Estimated by a model fitted to DFT

When Ta<sub>2</sub>Se(001) grown on lithium(100) is calculated with surrogate r2SCAN+rVV10, the work of separation is 1.04 J/m2.

We ran surrogate r2SCAN+rVV10 on platinum monogermanide (101) grown on TbMg(110) and found that its work of separation is 3 J/m2.